A fitted model's guesses (not simulated directly):

| compound | space group | method | Abbe number |
|---|---|---|---|
| InMnTeO$_{6}$ | P2$_{1}$/c | ML-r2SCAN shifted to the HSE06 gap | 17.3 |
| Rb$_{2}$GeBr$_{2}$Cl$_{4}$ | I4/mmm | ML-r2SCAN+rVV10 shifted to the HSE06 gap | 20.4 |
| YMg2SbO6 | R3 | ML-r2SCAN shifted to the HSE06 gap | 46.7 |
| La$_{4}$Cu$_{2}$ZnWO$_{12}$ | C2/m | ML-r2SCAN shifted to the HSE06 gap | 24.2 |
| K$_{2}$Ti(IO$_{3}$)$_{6}$ | R-3 | ML-r2SCAN shifted to the HSE06 gap | 20.6 |
| Mg3O(WO4)2 | Cmcm | ML-r2SCAN shifted to the HSE06 gap | 40.1 |
| Sr$_{2}$MgIrO$_{6}$ (strontium magnesium iridium oxide) | I4/m | ML-r2SCAN shifted to the HSE06 gap | 6.5 |
| AlSnO$_{2}$F | P4mm | ML-r2SCAN shifted to the HSE06 gap | 20.2 |
| Ba$_{4}$Mn$_{7}$CoF$_{24}$ (barium manganese cobalt fluoride) | P4$_{2}$/mnm | ML-r2SCAN+U shifted to the HSE06 gap | 68 |
| Ac(NO$_{3}$)$_{3}$ | P2$_{1}$/c | ML-r2SCAN+rVV10 shifted to the HSE06 gap | 42.4 |
| Ca$_{2}$Dy$_{2}$AlSbO$_{9}$ | C2 | ML-r2SCAN shifted to the HSE06 gap | 49.8 |
| VOF3 | Pm | ML-r2SCAN+rVV10 shifted to the HSE06 gap | 27.7 |
| Sr$_{2}$Ga$_{2}$GeO$_{7}$ | P2$_{1}$ | ML-r2SCAN shifted to the HSE06 gap | 47.6 |
| C3H4N9O3K | P-1 | ML-r2SCAN+rVV10 shifted to the HSE06 gap | 19.7 |
| BaMgBr$_{4}$ (barium magnesium bromide) | Cccm | ML-r2SCAN+U shifted to the HSE06 gap | 34.5 |
| FeSr(O2)2 | P-1 | ML-r2SCAN shifted to the HSE06 gap | 13.7 |
| LiBiP$_{4}$O$_{12}$ | P2$_{1}$/c | ML-r2SCAN shifted to the HSE06 gap | 52.6 |
| Sr4CrW3O16 | Pnma | ML-r2SCAN shifted to the HSE06 gap | 21.6 |
| magnesium metaphosphate (MgP$_{2}$O$_{6}$) | Pbcn | ML-r2SCAN shifted to the HSE06 gap | 89 |
| LiAg$_{2}$RhF$_{6}$ (lithium silver rhodium fluoride) | R-3 | ML-r2SCAN shifted to the HSE06 gap | 36.7 |
| ScTlMo$_{2}$O$_{8}$ (scandium thallium molybdenum oxide) | P-3m1 | ML-r2SCAN+U shifted to the HSE06 gap | 24.3 |
| C$_{16}$O$_{26}$N$_{2}$S$_{2}$ | P-1 | ML-r2SCAN+rVV10 shifted to the HSE06 gap | 12.5 |
| Ba$_{3}$Ra$_{3}$V$_{4}$O$_{17}$ (barium radium vanadium oxide) | C2/c | ML-r2SCAN shifted to the HSE06 gap | 34.8 |
| Ca(AlH4)2 | Fddd | ML-r2SCAN shifted to the HSE06 gap | 26.5 |